Machine-learning estimates, not calculations

At the ML-estimated HSE06 level, one Cd atom in place of a host Hf atom immediately neighbouring Ta occupying one Hf site in HfO2 (space group Pca21) shows a binding energy (positive if they attract) (Cd_Hf(-2) + Ta_Hf(-2) → Cd_Hf–Ta_Hf(-4)) of -0.29 eV.